Estimates for ideal, clean interfaces

surrogate r²SCAN+rVV10 gives lithium peroxide (0001) (P63/mmc) on an yttrium scandate (110) (Pnma) substrate an ideal work of separation of 1.41 J/m^2.
surrogate r²SCAN+rVV10 gives germanium dioxide (10-11) (P3121) on a beryllium sulfide (110) (F-43m) substrate an ideal work of separation of 0.82 J/m^2.
surrogate r²SCAN+rVV10 predicts that CaMg2Sb2(0001) (P-3m1) on a potassium hydride (100) (Fm-3m) substrate has an ideal work of separation of 0.64 J/m^2.
surrogate r²SCAN+rVV10 gives Nb2Se(100) (C2/m) on a TaRu(101) (P4/mmm) substrate an ideal work of separation of 2.9 J/m^2.
surrogate r²SCAN+rVV10 predicts that NbAu2(10-10) (P6/mmm) on a magnesium dititanate (001) (Cmcm) substrate (remark: this method failed a lab check: work of separation) has an ideal work of separation of 2.71 J/m^2.
surrogate r²SCAN+rVV10 predicts that iron platinum (001) (P4/mmm) on a calcium oxide (100) (Fm-3m) substrate (remark: this method failed a lab check: work of separation) has an ideal work of separation of 0.85 J/m^2.
surrogate r²SCAN+rVV10 predicts that trititanium aluminide (0001) (P63/mmc) on a VNi3(112) (I4/mmm) substrate has an ideal work of separation of 4.89 J/m^2.
surrogate r²SCAN+rVV10 gives Fm-3m TbTe(100) on Cmcm KCuO2(010) (remark: this method failed a lab check: work of separation) an ideal work of separation of 1.15 J/m^2.
surrogate r²SCAN+rVV10 gives ruthenium monosilicide (100) (P213) on a magnesium antimonate (100) (P42/mnm) substrate an ideal work of separation of 2.23 J/m^2.
surrogate r²SCAN+rVV10 gives magnesium diboride (10-11) (P6/mmm) on a tantalum arsenide (103) (I41md) substrate an ideal work of separation of 1.86 J/m^2.
surrogate r²SCAN+rVV10 gives zirconium dihydride (101) (I4/mmm) on a zirconia(110) (Fm-3m) substrate (remark: this method failed a lab check: work of separation) an ideal work of separation of 1.49 J/m^2.
surrogate r²SCAN+rVV10 gives Cmcm Y3Ge4(001) on P-4m2 HgCdTe2(100) [zincblende (110)] (remark: this method failed a lab check: work of separation) an ideal work of separation of 1.15 J/m^2.
surrogate r²SCAN+rVV10 predicts that I4/mmm ZrH2(112) on R-3 ZnSnF6(01-12) (remark: this method failed a lab check: work of separation) has an ideal work of separation of 2.46 J/m^2.
surrogate r²SCAN+rVV10 predicts that aluminum(110) (Fm-3m) on a PrCd(111) (Pm-3m) substrate has an ideal work of separation of 2.08 J/m^2.
surrogate r²SCAN+rVV10 predicts that lanthanum oxyfluoride (100) (P4/nmm) on a silver aluminate (10-10) (P63/mmc) substrate has an ideal work of separation of 0.83 J/m^2.
surrogate r²SCAN+rVV10 predicts that niobium diboride (10-11) (P6/mmm) on a lutetium(10-10) (P63/mmc) substrate has an ideal work of separation of 3.42 J/m^2.
surrogate r²SCAN+rVV10 gives a cobalt aluminide (110)/calcium tungstate (112) stack (remark: this method failed a lab check: a work of adhesion's change between two substrates) an ideal work of separation of 0.78 J/m^2.
surrogate r²SCAN+rVV10 predicts that Pm-3m HoHg(110) on P4/mmm K2PdCl4(201) (remark: this method failed a lab check: work of separation) has an ideal work of separation of 1.6 J/m^2.
surrogate r²SCAN+rVV10 gives gold(111) (Fm-3m) on a nickel monoaluminide (110) (Pm-3m) substrate an ideal work of separation of 2.75 J/m^2.
surrogate r²SCAN+rVV10 gives I-42d CuAlS2(110) on F-43m YPtSb(110) an ideal work of separation of 1.06 J/m^2.
surrogate r²SCAN+rVV10 gives a Cu3Au(111)/zinc tungstate (010) stack (remark: this method failed a lab check: a work of adhesion's change between two substrates) an ideal work of separation of 0.77 J/m^2.
surrogate r²SCAN+rVV10 gives Ir3Si(110) (I4/mcm) on a Ba3GeO(010) (Pnma) substrate (remark: this method failed a lab check: work of separation) an ideal work of separation of 2.15 J/m^2.
surrogate r²SCAN+rVV10 gives cobalt sulfarsenide (010) (Pca21) on a zirconium triselenide (001) (P21/m) substrate an ideal work of separation of 0.28 J/m^2.
surrogate r²SCAN+rVV10 predicts that zirconium monosilicide (001) (Cmcm) on a SrIn2P2(0001) (P63/mmc) substrate (remark: this method failed a lab check: work of separation) has an ideal work of separation of 1.96 J/m^2.
surrogate r²SCAN+rVV10 predicts that Pd7Se4(110) (P21212) on a tungsten disulfide (0001) (P63/mmc) substrate (remark: this method failed a lab check: work of separation) has an ideal work of separation of 0.65 J/m^2.
surrogate r²SCAN+rVV10 gives a cadmium(0001)/rhodium silicide (110) stack (remark: this method has passed no lab check, and failed one on pairs that react) an ideal work of separation of 1.56 J/m^2.
surrogate r²SCAN+rVV10 gives I4/mmm Hf3Te2(001) on Fm-3m ScB12(100) an ideal work of separation of 0.55 J/m^2.
surrogate r²SCAN+rVV10 predicts that dititanium carbide (110) (Fd-3m) on a LaNi2(110) (Fd-3m) substrate has an ideal work of separation of 3.61 J/m^2.
surrogate r²SCAN+rVV10 predicts that ZrRh3(110) (Pm-3m) on a thorium(IV) nitride (0001) (R-3m) substrate (remark: this method failed a lab check: work of separation) has an ideal work of separation of 2.37 J/m^2.
surrogate r²SCAN+rVV10 predicts that Zr2Ni(211) (I4/mcm) on a Fe3Al2Si4(001) (Cmcm) substrate has an ideal work of separation of 4.4 J/m^2.
surrogate r²SCAN+rVV10 predicts that Pm-3n V3Sb(100) on P63/mmc Ru(0001) has an ideal work of separation of 4.38 J/m^2.
surrogate r²SCAN+rVV10 predicts that P213 PdGa(100) on R-3m PdCoO2(01-15) has an ideal work of separation of 2.53 J/m^2.